Machine-learning estimates, not calculations

formula	symmetry	case	method	result
theta-Al<sub>2</sub>O<sub>3</sub>	-	As–La complex (As<sub>O</sub>–La<sub>Al</sub>)	estimated HSE	complex binding energy for As<sub>O</sub><sup>3+</sup> + La<sub>Al</sub><sup>2+</sup> ⇌ (As<sub>O</sub>–La<sub>Al</sub>)<sup>5+</sup> (isolated defects minus complex) 1.21 eV
monoclinic HfO<sub>2</sub>	P2<sub>1</sub>/c, #14	Cu–Fe complex (Cu<sub>i</sub>–Fe<sub>i</sub>)	estimated HSE	complex binding energy for Cu<sub>i</sub><sup>2+</sup> + Fe<sub>i</sub><sup>3+</sup> ⇌ (Cu<sub>i</sub>–Fe<sub>i</sub>)<sup>5+</sup> (isolated defects minus complex) -0.98 eV